A fitted model's guesses for known or invented materials:

| formula | symmetry | theory | birefringence at 589 nm |
|---|---|---|---|
| MgClF<sub>5</sub> | C2, monoclinic | ML-r²SCAN+rVV10 shifted to the HSE06 gap | 0.34 |
| Cs2Sc2In2GeTe8 | Pnma | ML-r²SCAN+rVV10 shifted to the HSE06 gap | 0.61 |
| Ta<sub>3</sub>SeBr<sub>6</sub>I | P3m1, trigonal | ML-r²SCAN+rVV10 shifted to the HSE06 gap | 0.46 |
| Cs<sub>4</sub>KTl<sub>3</sub>Cl<sub>8</sub> | R-3m, rhombohedral | ML-r²SCAN+rVV10 shifted to the HSE06 gap | 0.0048 |
| Sm<sub>2</sub>Y<sub>2</sub>Sc<sub>2</sub>O<sub>9</sub> | Cm, monoclinic | ML-r²SCAN shifted to the HSE06 gap | 0.034 |
| Cu<sub>4</sub>VSe<sub>4</sub> | I-42m, tetragonal | ML-r²SCAN shifted to the HSE06 gap | 0.221 |
| ZnScInS3 | Pnma | ML-r²SCAN+rVV10 shifted to the HSE06 gap | 0.110 |
| Na<sub>2</sub>MnO<sub>3</sub> | C2/m, monoclinic | ML-r²SCAN+U shifted to the HSE06 gap | 0.204 |
| BaZrWO<sub>6</sub> | P4<sub>2</sub>nm, tetragonal | ML-r²SCAN shifted to the HSE06 gap | 0.052 |
| LaCuSnTe<sub>2</sub>S | Cmcm, orthorhombic | ML-r²SCAN shifted to the HSE06 gap | 0.63 |
| Rb<sub>3</sub>AsS<sub>4</sub> (rubidium thioarsenate) | Pnma, orthorhombic | ML-r²SCAN+rVV10 shifted to the HSE06 gap | 0.0243 |
| Ca3InN3 | Cmcm | ML-r²SCAN shifted to the HSE06 gap | 0.80 |
| KHgBeH6 | C2 | ML-r²SCAN shifted to the HSE06 gap | 0.25 |
| O<sub>4</sub>H<sub>10</sub>N<sub>2</sub>S | P2<sub>1</sub>/c, monoclinic | ML-r²SCAN+rVV10 shifted to the HSE06 gap | 0.030 |
| Ca<sub>8</sub>Ga<sub>8</sub>O<sub>21</sub> | Pm, monoclinic | ML-r²SCAN+U shifted to the HSE06 gap | 0.028 |
| LaAgTi<sub>2</sub>O<sub>6</sub> | Cmmm, orthorhombic | ML-r²SCAN shifted to the HSE06 gap | 0.033 |
| BaCo<sub>3</sub>O<sub>6</sub> | C2/m, monoclinic | ML-r²SCAN+U shifted to the HSE06 gap | 0.33 |
| SrBe<sub>2</sub>Si<sub>2</sub>O<sub>7</sub> | Pmn2<sub>1</sub>, orthorhombic | ML-r²SCAN shifted to the HSE06 gap | 0.0114 |
| LaGdO<sub>3</sub> (lanthanum gadolinium oxide) | P-3m1, trigonal | ML-r²SCAN shifted to the HSE06 gap | 0.044 |
| Li2MnSb2O7 | P21/c | ML-r²SCAN+U shifted to the HSE06 gap | 0.041 |
| Cs<sub>2</sub>GeOSeS | P-1, triclinic | ML-r²SCAN+rVV10 shifted to the HSE06 gap | 0.222 |
| Ba<sub>2</sub>HgGeS<sub>4</sub> | I-42m, tetragonal | ML-r²SCAN shifted to the HSE06 gap | 0.209 |
| InCo<sub>2</sub>O<sub>6</sub> | C2, monoclinic | ML-r²SCAN+U shifted to the HSE06 gap | 0.63 |
| Li<sub>2</sub>Mn(AsO<sub>4</sub>)<sub>2</sub> | P-1, triclinic | ML-r²SCAN+U shifted to the HSE06 gap | 0.109 |